Rough figures, taken from calculations and perturbed at random.

In this work, the hole barrier from the lower sheet into the upper for the In2Se3-tet/SnSe2 vdW heterojunction (remark: unreliable, as it has next to no gap; this method failed a lab check: barrier for holes) at the approximate r2SCAN+rVV10 with HSE06 band edges level is about -0.8 eV.
Using approximate r2SCAN+rVV10 with HSE06 band edges, we find that the hole barrier from the lower sheet into the upper for the InSe/HfS2 vdW heterojunction (remark: this method failed a lab check: barrier for holes) is -0.5 eV.
For the hole barrier from the lower sheet into the upper for the CH/AlOCl vdW heterojunction (remark: this method failed a lab check: barrier for holes), the approximate r2SCAN+rVV10 with HSE06 band edges value is about -3.7 eV.
Within the approximate r2SCAN+rVV10 with HSE06 band edges approximation, the hole barrier from the lower sheet into the upper for the ZrNBr/BiITe vdW heterojunction (remark: this method failed a lab check: barrier for holes) takes the value 1.23 eV.
For the hole barrier from the lower sheet into the upper for the MgAl2S4/MoTe2 vdW heterojunction (remark: this method failed a lab check: barrier for holes), the approximate r2SCAN+rVV10 with HSE06 band edges value is 0.64 eV.
The approximate r2SCAN+rVV10 with HSE06 band edges result for the hole barrier from the lower sheet into the upper of the MoSeTe/PtSTe vdW heterojunction (remark: this method failed a lab check: barrier for holes) is 0.7 eV.
Applied to WSTe on ZrS2 (remark: unreliable, as it has next to no gap; this method failed a lab check: barrier for holes), approximate r2SCAN+rVV10 with HSE06 band edges gives the hole barrier from the lower sheet into the upper as -1.69 eV.
Q: What is the approximate r2SCAN+rVV10 with HSE06 band edges hole barrier from the lower sheet into the upper for the CaFI/HfS2 vdW heterojunction (remark: this method failed a lab check: barrier for holes)? A: about -0.23 eV.
When the PtTeS/HfSe2 vdW heterojunction (remark: this method failed a lab check: barrier for holes) is treated with approximate r2SCAN+rVV10 with HSE06 band edges, the hole barrier from the lower sheet into the upper is about -0.07 eV.
In this work, the hole barrier from the lower sheet into the upper for the BiOCl/BiITe vdW heterojunction (remark: this method failed a lab check: barrier for holes) at the approximate r2SCAN+rVV10 with HSE06 band edges level is 1.77 eV.
If you need the hole barrier from the lower sheet into the upper for the SnSe2/Mo0.25W0.75S2 vdW heterojunction (remark: this method failed a lab check: barrier for holes), approximate r2SCAN+rVV10 with HSE06 band edges gives about 1.10 eV.
